The following values are all machine-learning estimates of the named functional's results, rather than calculations or measurements. Some random noise has been added.

The estimated HSE value of the binding energy (energy released on pairing) for neutral defects for a nearest-neighbor Se_O–Zn_i pair in HfZrO4 (Pc, No. 7, modeled as an ordered alloy) is 0.2 eV.
In the estimated HSE description of a Cl interstitial adjacent to a N substitutional on Se (Clᵢ–N_Se) in zinc-blende ZnSe (F4̄3m), the pairing energy for neutral defects (positive = bound) is 1.83 eV.
With estimated HSE, the pairing energy for neutral defects (positive means attraction) for Al on Zn's site next to Sc on Zn's site in zinc-blende ZnS (F-43m) is about 0.88 eV.
Within estimated HSE, the pair dissociation energy (energy needed to split the neutral pair into isolated neutral defects) for a complex of an adsorbed Zr atom and the P-on-Mo substitution at nearest-neighbour separation in monolayer MoTe2 comes to 3.81 eV.
With exchange and correlation described by estimated HSE, the pairing energy (positive = bound) for neutral defects for a Br–F defect pair (Br(S)–Fᵢ) in 2H-MoS₂ (P6₃/mmc) is 1.4 eV.
Our estimated HSE estimate of the complex binding energy for neutral pair from neutral constituents (energy released on pairing) for the W-Zr pair (W(i)–Zr(i)) in ZB indium monophosphide is 1.3 eV.
The binding energy of the complex (neutral pair from neutral constituents, > 0 is attractive) that estimated HSE assigns to tellurium at the oxygen position next to scandium at an interstitial site in ZnGaInO4 (P2/m, monoclinic, an ordered alloy) is 0.2 eV.
Turning to Li_{B}-Si_{N} in h-BN (P6_3/mmc), the estimated HSE E_bind (neutral pair from neutral constituents, positive means attraction) amounts to 6.01 eV.
The estimated HSE functional places the pair binding energy (> 0 is attractive) for neutral defects for Ba on Al's site next to Cl on O's site in α-Al2O3 (R-3c) at 6.50 eV.
The predicted pair binding energy (neutral defects, energy cost of separating the pair) for the (Br$_{\mathrm{S}}$ + O$_{\mathrm{S}}$) complex in zinc-blende ZnS (F-43m), using estimated HSE, is 1.1 eV.
The value we adopt for the estimated HSE pairing energy (positive if bound) for neutral pair from neutral constituents of the (Y_Si–F_i) defect complex in 3C-SiC is 1.1 eV.
For the V_In–Li_In complex in cubic In2O3, the pairing energy (> 0 is attractive) for neutral pair from neutral constituents expected from estimated HSE is 1.1 eV.
The table lists the estimated HSE binding energy (positive if they attract) (between neutral defects) for the arsenic-zirconium pair (As(Si)–Zr(i)) in 3C-SiC as 1.0 eV.
